{"formula": "Ga2InRh", "sg": "I-4m2", "xc": "ML-r²SCAN", "shear modulus [GPa]": 43}
{"formula": "Pm-3m LuPd(110) on I4mm BaSrTi2O6(100) [perovskite (110)]", "xc": "ML-r2SCAN+rVV10 with HSE06 band edges", "remark": "this method failed a lab check", "electron barrier [eV]": 0.1}
{"formula": "Ti0.66Ta0.17Si0.17 amorphous alloy", "xc": "ML-r²SCAN", "remark": "a learned potential made the glass", "density [g/cm³]": 6.7}
{"formula": "Ba7Bi4LaSe2", "sg": "Fd-3m", "xc": "ML-r2SCAN+rVV10", "shear modulus [GPa]": 15}
{"formula": "Re(0001)/ML arsenene junction", "xc": "ML-r2SCAN+rVV10", "unrelaxed work of separation [J/m²]": 1.7}
{"formula": "CrO5Sr3", "sg": "P4/ncc", "xc": "ML-r2SCAN+U", "formation energy [eV per atom]": -2.9}
{"formula": "ClF4Ga9O20Sb2", "sg": "C2/m", "xc": "ML-optB86b-vdW", "estimated band gap [eV]": 1.1}
{"formula": "Fe4SSe3", "sg": "Amm2", "case": "at 300 K", "xc": "ML-r2SCAN+rVV10", "isotopically pure lattice thermal conductivity [W/(m K)]": 7}
{"formula": "Cr3O8Sr2Y", "sg": "P4/mmm", "xc": "ML-HSE", "estimated band gap [eV]": 0.3}
{"formula": "AsS3Sc3", "sg": "I4132", "xc": "ML-r2SCANh", "formation energy [eV per atom]": -2.1}
{"formula": "LiS4Zr2", "sg": "Fd-3m", "xc": "ML-r2SCAN+rVV10", "estimated band gap [eV]": 0.0}
{"formula": "Mg3AgZn2", "sg": "P4/mmm", "case": "(110) surface", "xc": "ML-r²SCAN", "work function [eV]": 4.0}
{"formula": "Ru(0001)/ThO2(110) stack", "xc": "ML-r2SCAN+rVV10 with HSE06 band edges", "electron barrier [eV]": 3.1}
{"formula": "FeTe2W", "sg": "P3m1", "case": "W interstitial migration, path: the easiest", "xc": "ML-r2SCAN on a learned potential's paths", "migration barrier [eV]": 1.0}
{"formula": "CSeTa2Te (11-20) surface", "sg": "P3m1", "xc": "ML-r2SCAN+rVV10", "work function [eV]": 4.5}
{"formula": "O5Sc2Zr (001) surface", "sg": "P21/m", "xc": "ML-r²SCAN", "ionization energy [eV]": 6.7}